Estimates for ideal, clean interfaces

ML-r²SCAN+rVV10 gives C2 Ni5Ge3 (100) on a Pm-3n V3Sn (111) substrate a work of separation of 4.39 J/m².